Calculated results with some random noise added

* 4H-SiC (P6$_3$mc), defect pair of an interstitial F atom and Be incorporated on the Si sublattice (F$_{\mathrm{i}}$–Be$_{\mathrm{Si}}$): approximate HSE06 (remark: Be_Si–F_i can rearrange into a lower defect) association energy (Be$_{\mathrm{Si}}^{-}$ + F$_{\mathrm{i}}^{+}$ -> (Be$_{\mathrm{Si}}$-F$_{\mathrm{i}}$)$^{0}$, isolated defects minus complex) 2.61 eV
* wurtzite BeO (P6$_3$mc), interstitial In (In$_{\mathrm{i}}$) diffusion, q = +1: approximate r2SCAN 3D migration barrier 2.27 eV